Estimates, from a fitted model

Columns: ML-estimated Young's modulus [GPa]; ML-estimated bulk modulus K [GPa]
MnH₆CO₁₀ | 22.8, 16.1
Cu5 Ga8 | 114, 96
Ca2YCu3O7 | 168, 124
Fe₀.₁₆Ni₀.₈₄ | 220, 184
Ag3 Ge1 | 82, 98
Cu₂Ga₀.₁₅Ge₀.₈₅Se₃ | 57, 49.7
Nd₂Si₀.₄Ir₁.₆O₇ | 155, 168
Zr₀.₄Ti₀.₆N | 423, 265
C2/c SrTi6Ge6N4 | 226, 139
cubic Ti₀.₆₅Zr₀.₀₀₄₄Ta₀.₁₀₅₆V₀.₂₄C (Fm3̄m, cubic) | 470, 256
Fe₀.₉₈₃Ni₂.₀₀₇Mn₀.₀₀₈₈Ag₀.₀₀₀₂ | 208, 180
Nb0.64Mn2.36 | 213, 148
Mn2 Mo1 Si4 | 322, 186
Ce7 Ir3 | 49.0, 46.1
Si₀.₆Ge₀.₄C₁.₀₁₇B₀.₀₁₅ | 401, 208
hexagonal V₀.₁Nb₀.₉B₂ (P6/mmm, hexagonal) | 548, 288
cubic Ti₀.₆₆Ta₀.₃₃V₀.₀₀₂₅Cr₀.₀₀₇₅C (Fm3̄m, cubic) | 506, 273
Ru0.69Pt0.31 | 409, 297
Nb2 Zr1 | 65, 139
As2 Ge1 Ta5 | 257, 203
Ta3Ti2C2N3 | 454, 326
Cr3 S8 | 99, 58
Cu2 Fe1 In1 | 97, 112
Fe₀.₃Sb₁.₇O₄ | 149, 102